ML-r2SCAN meta-GGA predicts that Sc1 Sn2 [Cmmm] has a C12 of 43 GPa.
ML-r2SCAN meta-GGA predicts that Mg4Rh3Ag [P4/mmm] has a C12 of 69 GPa.
ML-r2SCAN+U predicts that Au2 Fe3 Ni6 O15 Tl1 [P-1] has a C12 of 123 GPa.
ML-r2SCAN meta-GGA predicts that Pd2 Rh1 Se1 Sn4 [P3m1] has a C12 of 90 GPa.
ML-r2SCAN meta-GGA predicts that Ag1 Ir3 La2 Sb4 [P-4m2] has a C12 of 85 GPa.
ML-r2SCAN meta-GGA predicts that Au2 Ba2 Ca1 [P4/mbm] has a C12 of 27 GPa.
ML-r2SCAN meta-GGA gives NbPt6Au [P4/mmm] a C12 of 212 GPa.
ML-r2SCAN meta-GGA predicts that BaSr3SiO2 [Cmcm] has a C12 of 28 GPa.
ML-r2SCAN meta-GGA gives Co25 Cu1 Ga1 Hf1 Ni34 [Fmm2] a C12 of 124 GPa.
ML-r2SCAN meta-GGA predicts that Ba1 Ge1 Mg1 [P213] has a C12 of 20 GPa.
ML-r2SCAN meta-GGA predicts that Sn2HF3 [Cmcm] has a C12 of 13 GPa.
ML-r2SCAN meta-GGA predicts that Ca21Ti8Sn7C12 [Fm-3m] has a C12 of 29 GPa.
ML-r2SCAN meta-GGA predicts that La1 P2 Pd2 Sc1 [P-3m1] has a C12 of 117 GPa.
ML-r2SCAN meta-GGA predicts that Ru4 Sc1 Zn8 [I4/mmm] has a C12 of 71 GPa.
ML-r2SCAN meta-GGA gives Fe3GaB2 [P6/mmm] a C12 of 127 GPa.
ML-r2SCAN meta-GGA predicts that Cs1 Ni2 Ta1 [Fm-3m] has a C12 of 44 GPa.
ML-r2SCAN meta-GGA gives B11 Dy2 Fe7 Ni1 [Pmc21] a C12 of 104 GPa.
ML-r2SCAN meta-GGA gives Cr2 Sc3 Si3 [C2/m] a C12 of 62 GPa.
ML-r2SCAN meta-GGA predicts that Y6CuAu5 [Cmmm] has a C12 of 66 GPa.
ML-r2SCAN+U predicts that Ba1 Mn3 O24 Sr7 Ti5 [Cm] has a C12 of 95 GPa.
ML-r2SCAN meta-GGA gives SrCa2RuO5 [Immm] a C12 of 37 GPa.
ML-r2SCAN meta-GGA predicts that Sc5Bi2 [Pnma] has a C12 of 42 GPa.
ML-r2SCAN meta-GGA predicts that VSi3Ni18Pt2 [Im-3m] has a C12 of 190 GPa.
ML-r2SCAN meta-GGA gives La2SiRh2 [Immm] a C12 of 84 GPa.